# Machine-learning estimates for possibly hypothetical materials (not first-principles results)

We ran ML-r2SCAN meta-GGA on amorphous Ba50Te29Se21 (remark: a learned potential made the glass) and found that its static relative permittivity ε_r is 16.5.

When orthorhombic IrOs₂SbTe₅ [Pnma] is calculated with ML-r2SCAN meta-GGA, the G-modulus is 81 GPa.

When a (10-14) slab of rhombohedral lanthanum magnesium iridium silicide (LaMgIrSi₂) [R-3m] is calculated with ML-r2SCAN+rVV10, the E_vac − E_F is 3.68 eV.

When triclinic CsB₁₂N₁₂(N₃) [P1] is calculated with ML-r2SCAN meta-GGA, the bulk elastic modulus is 97 GPa.

When In₀.₃₁₂₅Ga₀.₆₈₇₅As₀.₃₇₅Sb₀.₆₂₅/In₀.₂₅Al₀.₇₅As₀.₆₈₇₅Sb₀.₃₁₂₅, strained to InAs (001) is calculated with ML-HSE06+SOC (remark: this method failed a lab check), the conduction band step from the first layer to the second layer is 0.56 eV.

We ran ML-r2SCAN meta-GGA on a (001) slab of monoclinic yttrium scandium hafnium phosphide (Y₂ScHfP₄) [P2/m] and found that its E_vac − E_F is 3.12 eV.

When Ru on Au's site in Au2TeO6 [P21/c] is calculated with ML-HSE06 hybrid DFT (remark: further charges may be stable), the ε(−1/0) − E_v is 2.34 eV.

When crystalline HfLu on amorphous Al2O3 with 4.5 O/nm² between them is calculated with ML-r2SCAN meta-GGA (remark: a learned potential made the glass), the unrelaxed W_sep is 3.68 J/m².